| Compound | Symmetry | System | Functional | Remark | Result |
|---|---|---|---|---|---|
| cubic Rh<sub>4</sub>In<sub>3</sub>Mn (110) surface | Im-3m | - | an ML model of the study of adsorption in HSE06 (starting from r²SCAN's structures) | - | HSE06-calculated hydrogen adsorption energy ΔE_H -0.63 eV |
| orthorhombic Nb<sub>5</sub>C<sub>6</sub> | Cmmm | - | ML-r²SCAN | - | estimated band gap 0.00 eV |
| monoclinic Ti<sub>5</sub>TaC<sub>4</sub> (100) surface | C2/m | - | ML-r²SCAN | - | electron work function 3.77 eV |
| trigonal TlInPaBr<sub>6</sub> | P-31c | - | ML-r²SCAN+rVV10 | - | m<sub>e</sub>* 26.4 mₑ |
| monolayer MoSe2 on RhTe2 | - | - | ML-r²SCAN+rVV10 | - | unrelaxed separation energy per unit area 0.33 J/m² |
| rhombohedral LiCd<sub>4</sub>P<sub>3</sub> (01-12) surface | R-3m | - | ML-r²SCAN+rVV10 | - | valence band maximum below the vacuum level 4.34 eV |
| Ni<sub>2</sub>B/ZnTe(001) Schottky junction | - | - | ML-r²SCAN | - | interface energy 1.51 J/m² |
| orthorhombic SrGd<sub>6</sub>V<sub>2</sub>Hg<sub>3</sub>O<sub>17</sub> (023) surface | Cmcm | from the bulk band edges | ML-r²SCAN+U | - | valence band maximum below the vacuum level 4.88 eV |
| tetragonal Sr<sub>2</sub>LaSbO<sub>6</sub> | I-4 | - | ML-r²SCAN | - | ΔE<sub>f</sub> -2.84 eV atom⁻¹ |
| cubic ZrOS(100)/trigonal AgScSe<sub>2</sub>(10-10) heterojunction | - | - | ML-r²SCAN+rVV10 with HSE06 band edges | - | E<sub>v</sub>(ZrOS) - E<sub>v</sub>(AgScSe<sub>2</sub>) -1.77 eV |
| Sc3ZrP4 | Cmmm | - | ML-r²SCAN | - | B<sub>0</sub> 113 GPa |
| amorphous 47.1Li<sub>2</sub>O–47.1MgO–5.9SiO<sub>2</sub> (mol%) | - | - | ML-r²SCAN with HSE06's shift | a learned potential made the glass; this method failed a lab check | estimated optical band gap (Tauc) 4.62 eV |
| Sr3Be6Si3As10 | Pna21 | (010) surface | ML-r²SCAN | - | valence band maximum below the vacuum level 4.34 eV |
| Pt3P7 | P21/c | (30-2) surface | ML-r²SCAN+rVV10 | - | electron work function 5.28 eV |
| hexagonal TaAu<sub>3</sub>Ga | P-6m2 | - | ML-r²SCAN | - | ω<sub>p</sub> 4.59 eV |
| Li2Cu2TeO6 | I-4 | at 300 K | ML-r²SCAN | - | k<sub>L</sub> (no isotope scattering) 6.2 W/(m·K) |